Estimates, from a fitted model

ML-estimated band gap [eV]
BaKRbO2 (P-3m1) is 3.70
Cs0.9Rb0.1Br is 6.91
Ca3Ti2Si2.4Ge0.6O12 is 3.33
InHV2O7·3H2O (Aea2) is 3.29
CsTa3(TeS6)2 is 1.59
GaSb0.51As0.49 is 0.80
TaRh3O7 is 1.71
CsSnCl1.88Br1.12 (Pm-3m) is 2.38
Pb4Br3O2 is 2.61
KTaW0.99Ru0.01O6 is 3.54
Ba3CeZn2Se2O5 is 2.56
Mg4Sb3 is 0.73
GdIn3Se6 is 1.06
Cu1.96K0.04GeS3 is 1.66
Ag1.8Ba0.2S4SiZn is 2.92
La3In5O12 is 3.47